Predictions of a model fitted to DFT for possibly hypothetical materials

Crystal, Functional, Remark, Electron barrier [eV]
TaRh3/InGaP2(001), ML-r2SCAN with HSE06 band edges, this method failed a lab check, 0.80
Hf5Si3/ZnSe(001), ML-r2SCAN with HSE06 band edges, this method failed a lab check, 0.90
AuAl2 on β-Ga2O3(-201), ML-r2SCAN with HSE06 band edges, this method failed a lab check, -0.25
Ta/3C-SiC(110), ML-r2SCAN with HSE06 band edges, this method failed a lab check, 0.33
Pd2B/ZnTe(110), ML-r2SCAN with HSE06 band edges, this method failed a lab check, 1.13
Ti2N/6H-SiC(0001), ML-r2SCAN with HSE06 band edges, this method failed a lab check, 1.07
ScGa/H-terminated diamond(001), ML-r2SCAN with HSE06 band edges, this method failed a lab check, 4.43
Ca5Ag3/AlGaN2(0001), ML-r2SCAN with HSE06 band edges, this method failed a lab check, 1.28